crystal; symmetry; functional; interband ε2 (3 eV)
Y2PtAl3; P63/mmc, no. 194; ML-r2SCAN; 12.8
CaNd2Pt2; R-3, no. 148; ML-r2SCAN; 9.3
ZrNiSc; Pnma; ML-r2SCAN; 15.9
CaRhIrGe2; I-4m2, no. 119; ML-r2SCAN; 10.5
Ba6SrCu4Ge6Au3; P3m1, no. 156; ML-r²SCAN+rVV10; 7.14
MgRhGa; P4/mmm, no. 123; ML-r2SCAN; 7.8
Sc2Ga10Cu2Pd3Pt3; P2/m, no. 10; ML-r2SCAN; 12.5
Ba2ZrAl18Au4O4; P6/mmm, no. 191; ML-r2SCAN; 16.6